At the ML-r2SCAN+rVV10 level, zirconium(0001) on rock salt-type lithium fluoride (001) (remark: this method failed a lab check) shows an interface separation energy of 0.45 J/m².

According to ML-r2SCAN+rVV10, ruthenium aluminide (110) on rutile-type tin dioxide (101) (remark: this method failed a lab check) has an interface separation energy of 2.58 J/m².

According to ML-r2SCAN+rVV10, cadmium(0001) on ζ-Fe2N-type dimolybdenum carbide (110) (remark: this method failed a lab check) has an interface separation energy of 2.43 J/m².

According to ML-r2SCAN+rVV10, Cu3Au(111) on Mg-terminated aluminium diboride-type magnesium diboride (0001) (remark: this method failed a lab check) has an interface separation energy of 2.82 J/m².

At the ML-r2SCAN+rVV10 level, CuAu(101) on Si-terminated A15-type trivanadium silicide (111) (remark: this method failed a lab check) shows an interface separation energy of 3.08 J/m².

At the ML-r2SCAN+rVV10 level, cobalt(0001) on Co-terminated FeSi-type cobalt monosilicide (111) (remark: this method failed a lab check) shows an interface separation energy of 3.78 J/m².

At the ML-r2SCAN+rVV10 level, V(110) on MoC(10−11) (tungsten carbide structure) (remark: this method failed a lab check) shows an interface separation energy of 4.90 J/m².

According to ML-r2SCAN+rVV10, Pt3Sn(111) on anti-anatase-type dimolybdenum nitride (001) (remark: this method failed a lab check) has an interface separation energy of 3.29 J/m².